Machine-learning estimates, not calculations

Calculations on a ThSe(100)/RbHoS2(0001) stack with surrogate r2SCAN+rVV10 (remark: this method failed a lab check: work of separation) yield a work of separation of 0.15 J/m².
Calculations on a PtSn(10-11)/BaB2Se6(001) stack with surrogate r2SCAN+rVV10 (remark: this method failed a lab check: work of separation) yield a work of separation of 0.9 J/m².
Calculations on an Au(111)/BaHCl(001) stack with surrogate r2SCAN+rVV10 (remark: this method failed a lab check: work of separation) yield a work of separation of 0.5 J/m².
Calculations on a RbO(011)/BeSe(110) stack with surrogate r2SCAN+rVV10 yield a work of separation of 0.31 J/m².
With surrogate r2SCAN+rVV10, we obtain for a hexagonal Co(0001)/InGaSb2(112) [zincblende (110)] stack (remark: this method failed a lab check: work of separation) a work of separation of 1.86 J/m².
With surrogate r2SCAN+rVV10, we obtain for a Ta2N(0001)/SrPd5(11-21) stack a work of separation of 4.53 J/m².
Calculations on a VNi3(001)/hexagonal ZnS(10-10) [4H polytype] stack with surrogate r2SCAN+rVV10 (remark: this method failed a lab check: work of separation) yield a work of separation of 2.01 J/m².
Calculations on a NbRu(101)/TiO(20-1) stack with surrogate r2SCAN+rVV10 yield a work of separation of 3.31 J/m².
With surrogate r2SCAN+rVV10, we obtain for a HfSi(001)/CaGe2O5(100) stack (remark: this method failed a lab check: work of separation) a work of separation of 2.27 J/m².
Calculations on Na(110)/MoN(10−10) (δ-MoN structure) with surrogate r2SCAN+rVV10 (remark: this method has passed no lab check, and failed one on pairs that react) yield a work of separation of 1.36 J/m².
With surrogate r2SCAN+rVV10, we obtain for a LaMg3(111)/NbGa3(001) stack a work of separation of 2.18 J/m².
Calculations on a K(110)/Na2PtO2(011) stack with surrogate r2SCAN+rVV10 (remark: this method failed a lab check: work of separation) yield a work of separation of 0.35 J/m².
Calculations on an AgBr(111)/LaOF(101) stack with surrogate r2SCAN+rVV10 yield a work of separation of 0.63 J/m².
Calculations on a Co2FeAl(100)/NiF2(110) stack with surrogate r2SCAN+rVV10 (remark: this method failed a lab check: work of separation) yield a work of separation of 1 J/m².
With surrogate r2SCAN+rVV10, we obtain for Im-3m Ir3Ge7(100) on I-42m Cu2CdGeTe4(001) (remark: this method failed a lab check: work of separation) a work of separation of 1.16 J/m².
With surrogate r2SCAN+rVV10, we obtain for Na(110) on Ta-ended Ta2N(0001) (ε-Fe2N structure) (remark: this method has passed no lab check, and failed one on pairs that react) a work of separation of 1.61 J/m².
Calculations on Pt(001)/Ta2C(01−12) (anti-CdI2 structure) with surrogate r2SCAN+rVV10 (remark: this method has passed no lab check, and failed one on pairs that react) yield a work of separation of 5.31 J/m².
Calculations on a Co2MnGa(100)/PtIn2(111) stack with surrogate r2SCAN+rVV10 yield a work of separation of 2.55 J/m².
Calculations on a Fe3C(110)/SrMg(110) stack with surrogate r2SCAN+rVV10 yield a work of separation of 1.89 J/m².
With surrogate r2SCAN+rVV10, we obtain for a ZrTe(10-10)/MoO3(100) stack (remark: this method failed a lab check: work of separation) a work of separation of 0.83 J/m².
With surrogate r2SCAN+rVV10, we obtain for Au(111)/BaO-terminated BaTiO3(001) (cubic perovskite structure) (remark: this method failed a lab check: a work of adhesion's change between two substrates) a work of separation of 0.76 J/m².
Calculations on Fm-3m Co(100) on Im-3m W(110) with surrogate r2SCAN+rVV10 yield a work of separation of 5.12 J/m².
Calculations on a ThRh3(110)/ilmenite-type CaSnO3(01-12) stack with surrogate r2SCAN+rVV10 (remark: this method failed a lab check: work of separation) yield a work of separation of 2.27 J/m².
With surrogate r2SCAN+rVV10, we obtain for a Nb3Se4(11-20)/MgCu2(100) stack a work of separation of 1.15 J/m².